Estimates for ideal, clean interfaces

Task: estimate the ML-estimated r2SCAN+rVV10 result for tetragonal ZrO2(100) covered by rhombohedral NaNO3(10-11).
Answer: work of separation 0.74 J/m²

Task: estimate the ML-estimated r2SCAN+rVV10 result for hexagonal LaCu2(10-11) covered by tetragonal YSi2(001).
Answer: work of separation 2.55 J/m²

Task: estimate the ML-estimated r2SCAN+rVV10 result for orthorhombic Ba2ZnBi2(011) covered by rhombohedral PtCoO2(11-20) (remark: this method failed a lab check: work of separation).
Answer: work of separation 1.72 J/m²

Q: What does ML-estimated r2SCAN+rVV10 give for tetragonal MgSiAs2(100) covered by cubic Th(111) (remark: this method failed a lab check: work of separation)?
A: The work of separation is 2.17 J/m².

Task: estimate the ML-estimated r2SCAN+rVV10 result for tetragonal RbAlF4(100) covered by orthorhombic Pd7Se4(110) (remark: this method failed a lab check: work of separation).
Answer: work of separation 0.46 J/m²

Q: What does ML-estimated r2SCAN+rVV10 give for tetragonal Ba2PbO4(110) covered by hexagonal MoP(10-10) (remark: this method failed a lab check: work of separation)?
A: The work of separation is 1.72 J/m².

Task: estimate the ML-estimated r2SCAN+rVV10 result for tetragonal Cu2HgSiTe4(001) covered by cubic BaNbO3(100) (remark: this method failed a lab check: work of separation).
Answer: work of separation 1.04 J/m²

Q: What does ML-estimated r2SCAN+rVV10 give for hexagonal Pd2Si(11-21) covered by cubic LaPt2(111)?
A: The work of separation is 2.98 J/m².

Task: estimate the ML-estimated r2SCAN+rVV10 result for orthorhombic La3TaO7(110) covered by tetragonal BaS3(101).
Answer: work of separation 1.28 J/m²

Q: What does ML-estimated r2SCAN+rVV10 give for orthorhombic Pd3S(110) covered by tetragonal Ta5Ge3(110)?
A: The work of separation is 4.32 J/m².

Task: estimate the ML-estimated r2SCAN+rVV10 result for tetragonal Ag2ZnSnS4(103) covered by cubic Nb(110) (remark: this method failed a lab check: work of separation).
Answer: work of separation 3.06 J/m²

Task: estimate the ML-estimated r2SCAN+rVV10 result for cubic HoN(100) covered by cubic Cu(100) (remark: this method failed a lab check: work of separation).
Answer: work of separation 1.76 J/m²

Task: estimate the ML-estimated r2SCAN+rVV10 result for orthorhombic YSi(001) covered by cubic Pd(111).
Answer: work of separation 3.72 J/m²

Task: estimate the ML-estimated r2SCAN+rVV10 result for tetragonal XeF2(101) covered by orthorhombic ZnCl2(110).
Answer: work of separation 0.23 J/m²

Task: estimate the ML-estimated r2SCAN+rVV10 result for Au(111) on Sn-ended SrSnO3(010) (orthorhombic perovskite structure) (remark: this method failed a lab check: a work of adhesion's change between two substrates).
Answer: work of separation 1.03 J/m²

Q: What does ML-estimated r2SCAN+rVV10 give for P4/mmm FePd(001) on I41/a BaMoO4(112) (remark: this method failed a lab check: work of separation)?
A: The work of separation is 1.32 J/m².

Task: estimate the ML-estimated r2SCAN+rVV10 result for monoclinic CuAl(11-2) covered by cubic SrMg(100).
Answer: work of separation 2.09 J/m²

Task: estimate the ML-estimated r2SCAN+rVV10 result for cubic ZnSe(110) covered by orthorhombic LaAsTe(001).
Answer: work of separation 0.51 J/m²

Q: What does ML-estimated r2SCAN+rVV10 give for hexagonal BaAgP(10-10) covered by cubic Ta(100) (remark: this method failed a lab check: work of separation)?
A: The work of separation is 1.68 J/m².

Q: What does ML-estimated r2SCAN+rVV10 give for Fm-3m AcH2(110) on I4/mmm WSi2(001)?
A: The work of separation is 1.7 J/m².

Q: What does ML-estimated r2SCAN+rVV10 give for hexagonal SrAg5(0001) covered by cubic Li(110)?
A: The work of separation is 1.7 J/m².

Task: estimate the ML-estimated r2SCAN+rVV10 result for tetragonal MgF2(110) covered by orthorhombic BiF3(010).
Answer: work of separation 0.86 J/m²

Q: What does ML-estimated r2SCAN+rVV10 give for a film of Cd(0001) on C-ended Ti3AlC(001) (remark: this method has passed no lab check, and failed one on pairs that react)?
A: The work of separation is 1.7 J/m².

Q: What does ML-estimated r2SCAN+rVV10 give for monoclinic HgCdO2(010) covered by cubic Pt(111) (remark: this method failed a lab check: work of separation)?
A: The work of separation is 1.44 J/m².

Task: estimate the ML-estimated r2SCAN+rVV10 result for Cmmm BiTi8O7(010) on P4/nmm BiOF(001) (remark: this method failed a lab check: work of separation).
Answer: work of separation 0.85 J/m²

Task: estimate the ML-estimated r2SCAN+rVV10 result for orthorhombic GeS(100) covered by trigonal ZrS2(0001).
Answer: work of separation 0.33 J/m²

Q: What does ML-estimated r2SCAN+rVV10 give for monoclinic Cu2SiSe3(010) covered by rhombohedral KPrO2(10-14)?
A: The work of separation is 0.78 J/m².

Q: What does ML-estimated r2SCAN+rVV10 give for monoclinic MoO2(010) covered by tetragonal IrO2(110)?
A: The work of separation is 2.1 J/m².

Q: What does ML-estimated r2SCAN+rVV10 give for Fm-3m TaC(100) on Fm-3m NiSi2(111)?
A: The work of separation is 2.2 J/m².

Task: estimate the ML-estimated r2SCAN+rVV10 result for cubic Fe(100) covered by monoclinic TaAs2(10-1).
Answer: work of separation 2.69 J/m²

Q: What does ML-estimated r2SCAN+rVV10 give for P63/mmc InGaO3(0001) on Pnma SrZnO2(100)?
A: The work of separation is 1.45 J/m².

Task: estimate the ML-estimated r2SCAN+rVV10 result for tetragonal CuAlSe2(110) covered by orthorhombic RuB2(110) (remark: this method failed a lab check: work of separation).
Answer: work of separation 1.53 J/m²